Values estimated by a neural network (not calculations):

Calculations on the (001) surface of BiIn3Te2 in I4/mmm with ML-r2SCAN+rVV10 yield a surface energy of 0.43 J m-2.
Calculations on two-layer ONiTe₅ with ML-r2SCAN+rVV10 (remark: this method failed a lab check) yield a work of separation W_sep of 0.412 J m-2.